These calculated values have been blurred a little, so none is exact.

The approximate HSE06 result for the binding energy E_b (positive = bound) for (Mn_Ga-Be_i)^{+} from Mn_Ga^{-} + Be_i^{2+} of a Mn_Ga-Be_i pair in GaN (gallium nitride) is 1.09 eV.
Approximate HSE06 binding energy E_b (positive = bound) for (N_O-Va_O)^{0} from N_O^{-} + Va_O^{+} for a N_O-Va_O pair in A-La2O3 (remark: a level of N_O–v_O may be missing): 0.6 eV.
The approximate HSE06 data give the binding energy E_b (positive = bound) for Fermi level at the conduction band minimum for Al on Ga's site next to C on Ga's site in wurtzite GaN (P63mc) as 0.1 eV.
For reference, the approximate HSE06 binding energy E_b (positive = bound) for Fermi level at the valence band maximum for an As_Ga-S_As pair in GaAs (gallium arsenide) is about -0.41 eV.
The approximate PBE0 binding energy E_b (positive = bound) for (F_O-Mg_Al)^{2-} from F_O^{-} + Mg_Al^{-} for a F_O-Mg_Al pair in α-Al2O3 (R-3c) is about 0.06 eV.
For reference, the approximate r²SCAN binding energy E_b (positive = bound) for (Ga_Si-Va_C)^{0} from Ga_Si^{-} + Va_C^{+} for a Ga_Si-Va_C pair in 4H-SiC is about 1.88 eV.
The table lists the approximate r²SCAN binding energy E_b (positive = bound) for (Al_Si-As_Si)^{0} from Al_Si^{-} + As_Si^{+} for an Al_Si-As_Si pair in 4H-SiC as 0.42 eV.
[approximate r²SCAN] The binding energy E_b (positive = bound) for (Hf_In-Mg_In)^{+} from Hf_In^{+} + Mg_In^{0} for a Hf_In-Mg_In pair in bixbyite In2O3 is 0.3 eV.
The binding energy E_b (positive = bound) for Fermi level at the conduction band minimum that approximate HSE06 assigns to a H_i-H_i pair in cubic Sc2O3 (Ia-3) is -0.2 eV.
The binding energy E_b (positive = bound) for (Hf_Y-Va_Y)^{+} from Hf_Y^{+} + Va_Y^{0} that approximate r²SCAN assigns to Hf on Y's site next to a vacancy of Y in cubic Y2O3 (Ia-3) (remark: the host may rearrange around Hf_Y–v_Y(+1)) is about 0.27 eV.
For an Al_Si-S_O pair in alpha-quartz SiO2, we find the approximate HSE06 binding energy E_b (positive = bound) for Fermi level in the middle of the gap to be 0.6 eV.
The predicted binding energy E_b (positive = bound) for (N_O-Ti_Mg)^{+} from N_O^{-} + Ti_Mg^{2+} for a N_O-Ti_Mg pair in MgO (magnesium oxide), using approximate HSE06, is 2.3 eV.
According to approximate PBE0, the binding energy E_b (positive = bound) for (La_Hf-N_O)^{4+} from La_Hf^{0} + N_O^{4+} for a La_Hf-N_O pair in monoclinic HfO2 (remark: La_Hf–N_O(+4) may not be converged; the host may rearrange around La_Hf–N_O(+4)) equals 1.19 eV.
Based on approximate PBE0, the binding energy E_b (positive = bound) for (Sr_Zr-F_i)^{0} from Sr_Zr^{0} + F_i^{0} for a Sr_Zr-F_i pair in m-ZrO2 (remark: Sr_Zr–F_i(0) can rearrange into a lower defect; the host may rearrange around Sr_Zr–F_i(0); Sr_Zr–F_i can rearrange into a lower defect; the host may rearrange around Sr_Zr(0); the host may rearrange around F_i(0); F_i can rearrange into a lower defect) is estimated at about 1.91 eV.
